Rough figures, taken from calculations and perturbed at random.

Approximate HSE06 with spin–orbit coupling puts the shift of the electron barrier for P for Si in plane 2 (site 1, with 1 Ti and 4 Si as neighbours) at a contact of amorphous Ti0.50Si0.50 on Si, sample 11 at about -0.10 eV.
If approximate r2SCAN+rVV10 with HSE06 band edges is used for PbFI on MoSSe (remark: this method failed a lab check: barrier for holes), the resulting hole barrier from the lower sheet into the upper is 0.99 eV.
[approximate r2SCAN+rVV10 with HSE06 band edges] The hole barrier from the lower sheet into the upper for a bilayer with MoSTe on top of MoTe$_2$ (remark: this method failed a lab check: barrier for holes) is -0.7 eV.
The segregation energy (from the interior of Si) obtained with approximate DFT (r2SCAN) for Mg in place of Ge or Si at the interface of Ge on Si(110) (0.8×10¹⁴ per cm²) is about -1.12 eV.
